## tetragonal Zr₃SnO₈ (I4̄2m)
ML-DFT-r2SCAN results
bulk modulus −V(∂P/∂V): 184 GPa

## orthorhombic InBiAs₂S₈ (P222)
ML-r²SCAN+rVV10 results
bulk modulus −V(∂P/∂V): 20 GPa